ML-DFT-r2SCAN gives La2AlGe6 (C2/m) a reflectance (λ = 550 nm) of 54.0 %.
ML-DFT-r2SCAN predicts that Au₂MoMg (P4/mmm) has a reflectance (λ = 550 nm) of 59.5 %.
ML-DFT-r2SCAN gives Ga₂InY₅ (I4/mcm) a reflectance (λ = 550 nm) of 46.8 %.
ML-DFT-r2SCAN gives Pt₂RuMoV₁₂ (R3m) a reflectance (λ = 550 nm) of 65.9 %.
ML-DFT-r2SCAN predicts that Al₃Ni₄Ti (P4/mmm) has a reflectance (λ = 550 nm) of 47.8 %.
ML-DFT-r2SCAN predicts that Y2Pd9In (P4/mmm) has a reflectance (λ = 550 nm) of 55.4 %.
ML-DFT-r2SCAN predicts that Rh₃Pt₃PdIrBa₂ (R3) has a reflectance (λ = 550 nm) of 60.2 %.
ML-DFT-r2SCAN gives Cu₃IrBa₂Sb₄ (P-4m2) a reflectance (λ = 550 nm) of 39.4 %.
ML-DFT-r2SCAN predicts that Zr6MnSi2 (P-62m) has a reflectance (λ = 550 nm) of 52.6 %.
ML-DFT-r2SCAN predicts that Ni2Bi10Pd3 (I4/mmm) has a reflectance (λ = 550 nm) of 66.7 %.
ML-DFT-r2SCAN gives Ga₆PtSc (P4/mmm) a reflectance (λ = 550 nm) of 62.0 %.
ML-DFT-r2SCAN gives Nb4RuAl3 (Pmmm) a reflectance (λ = 550 nm) of 58.2 %.
ML-DFT-r2SCAN gives SnPd₆B₂ (C2/m) a reflectance (λ = 550 nm) of 51.4 %.
ML-DFT-r2SCAN predicts that LaPt3 (R-3m) has a reflectance (λ = 550 nm) of 57.5 %.
ML-r2SCAN+rVV10 gives Mg3SnSe4 (P4/mmm) a reflectance (λ = 550 nm) of 29.7 %.
ML-r2SCAN+rVV10 predicts that Ga₂Zn₂Sr₂Ba (R-3m) has a reflectance (λ = 550 nm) of 56.5 %.
ML-DFT-r2SCAN gives LaMgPdSi2 (F-43m) a reflectance (λ = 550 nm) of 45.3 %.
ML-DFT-r2SCAN gives ScRh2Cu (P4/mmm) a reflectance (λ = 550 nm) of 52.9 %.
ML-DFT-r2SCAN predicts that CdRh (Pmma) has a reflectance (λ = 550 nm) of 56.1 %.
ML-DFT-r2SCAN predicts that Al₅Pd₂Ca (Immm) has a reflectance (λ = 550 nm) of 57.2 %.
ML-DFT-r2SCAN gives Ru₃MgSi₇ (R-3c) a reflectance (λ = 550 nm) of 42.1 %.
ML-DFT-r2SCAN gives Cu₂KSe₂ (I4/mmm) a reflectance (λ = 550 nm) of 16.9 %.
ML-DFT-r2SCAN predicts that In₈Se (I4/mmm) has a reflectance (λ = 550 nm) of 78.9 %.
ML-DFT-r2SCAN predicts that InPtMg₂ (P4/mmm) has a reflectance (λ = 550 nm) of 77.9 %.
ML-DFT-r2SCAN predicts that Pt₂Al₅Co (I4/mmm) has a reflectance (λ = 550 nm) of 49.0 %.
ML-DFT-r2SCAN predicts that Ni₄ScCa (F-43m) has a reflectance (λ = 550 nm) of 57.6 %.
ML-DFT-r2SCAN predicts that AuNiAs₄ (P2₁/c) has a reflectance (λ = 550 nm) of 60.1 %.
ML-DFT-r2SCAN gives Y5Ga4AsRh5Pb13 (P4/mmm) a reflectance (λ = 550 nm) of 57.1 %.
ML-DFT-r2SCAN gives AlCrW (P3m1) a reflectance (λ = 550 nm) of 55.7 %.
ML-DFT-r2SCAN predicts that Hf3Au2S4 (C2/m) has a reflectance (λ = 550 nm) of 36.5 %.
ML-DFT-r2SCAN gives Al₂Pd₄Hf₃ (C2/m) a reflectance (λ = 550 nm) of 50.3 %.
ML-DFT-r2SCAN gives Nd₂Co₈P₇Rh₄ (Cm) a reflectance (λ = 550 nm) of 51.0 %.